Estimates, from a fitted model

ML-estimated static permittivity:
Ge4In2Se25V12 | 19.3
TiNbAlO6 | 25.6
CrH3Ta2O8 | 17.3
Bi2S5Sr2 | 51
CaCo0.92Al0.16Si0.768Mo1.152O6 | 11.3
HgKSbSe3 | 18.3
Ba2NdSe6V | 19.4
Sr0.2Ba1.8InNbLa0.036O6.054 | 30.5
MnNb2O9Sr3 (P-3m1) | 41.6
HoCe0.0072Gd0.0108Ba2NbO6.036 | 39.9
ClMg2TaO6 | 8.9
Ba2BiO6V | 15.3
Ba2TbNb0.99Ta0.01Ce0.018O6.036 | 41.2
Ba3CaO9P2 | 12.6
Bi0.28Y0.72VO4 | 19.1
O3PbY | 22.6